# A fitted model's guesses for possibly hypothetical materials

ML-r2SCAN+rVV10 with HSE06 band edges run on Im-3m Ta(110) on F-43m InP(111)B (remark: this method failed a lab check) finished: Ec − EF at the interface = 0.46 eV
ML-r2SCAN with hybrid band edges run on ML MoTe2/a-Mg0.8Hf0.2O0.87N0.22 interface (remark: a learned potential made the glass; this method failed a lab check) finished: CBM of Mg0.8Hf0.2O0.87N0.22 relative to MoTe2 = 2.25 eV
ML-r2SCAN run on Ti (P6/mmm), dilute Au impurity finished: solution enthalpy referenced to the pure solute element = -0.90 eV
ML-r2SCAN+rVV10 run on Ba2Ca2P3 (C2/m) finished: formation energy = -1.29 eV atom⁻¹